Estimates, from a fitted model

Columns: ML-estimated melting point [K]; ML-estimated formation enthalpy per atom [eV/atom]; ML-estimated compression modulus [GPa]; ML-estimated atomic volume [Å³]
K2NaLa2YbS6 = 1654 -2.10 42 26.5
cubic SnAg (Pm-3m, No. 221) = 605 0.00 64 21.8
GdGa5Co = 1322 -0.46 90 17.36
Al3Si3Ag2 = 937 -0.02 90 17.47
cubic Y2Yb (Fd-3m, No. 227) = 1267 -0.04 29 36.7
RuGe2 = 1514 -0.27 170 15.29
manganese(I) chloride = 928 -1.04 26 21.0
CsGeBi3I3Cl9 = 599 -1.01 18 33.3
Cs6Na19Sn2Sb11 = 885 -0.52 19 34.0
Cs4Ru2WCl18 = 557 -1.35 11 29.4
CdCl6Se2 = 472 -0.66 15 27.3
Br3OV = 392 -1.22 11 26.8